The numbers that follow are not calculations or measurements: all are machine-learned estimates of what the specified method would give. Some random noise has been added.

The ML-HSE06 number for the pair stabilization energy (energy saved by combining two neutral defects into a neutral complex) of Ge containing an extra O atom between lattice sites and one Zn atom in an interstitial position as nearest neighbours is 1.3 eV.
The ML-r2SCAN result for the segregation energy (energy change on moving the dopant from inside the semiconductor to its most stable interface site) of the Be_Si substitutional defect at an interface site in the Ni2In3/Si(001) stack (remark: an idealized interface) is about -1.54 eV.
Within the ML-HSE06 approximation, the neutral-state binding energy for the nearest-neighbour configuration of O on the S sublattice and the Mn_W substitutional defect in bulk 2H-WS2 takes the value -0.1 eV.
Method: ML-HSE06; property: binding energy; structure: the 1NN complex of one Cl atom in an interstitial position with the H-on-Si substitution in Si (Fd-3m) (remark: all defects neutral); value: 3.0 eV.
With the ML-r2SCAN+rVV10 functional, the work of separation for orthorhombic perovskite-type SrHfO3(001) covered first with S at 0.62 monolayer coverage and then with RuAl(110) (remark: this method failed a lab check: a work of adhesion's change between two substrates) works out to 0.5 J/m².
The entry for a single S atom replacing Si in the interfacial region of amorphous Sc2O3/Si3Ge(001) (remark: an idealized interface; a learned potential made the glass) records the ML-r2SCAN segregation energy (negative when the best interface site is more stable than a site inside the semiconductor) as about -2.0 eV.
The short answer is that the ML-r2SCAN+rVV10 film-substrate work of separation (including relaxation, with the impurity remaining on the surface where it is more stable) for the NiAl(110)-on-baddeleyite-type HfO2(111) interface carrying O impurities at 9.6e14 cm⁻² (remark: this method failed a lab check: a work of adhesion's change between two substrates) is 2.3 J/m².
Checked the ML-HSE06 defect-pair binding energy (all species neutral, positive for attraction) for an extra Co atom between lattice sites as a nearest neighbour of the N-on-O substitution in SnO2 (P42/mnm) and got 3.3 eV.
Applied to the N_O substitutional defect in the first coordination shell of a single H atom replacing O in rutile TiO2, ML-HSE06 gives the neutral complex binding energy as about 0.17 eV.
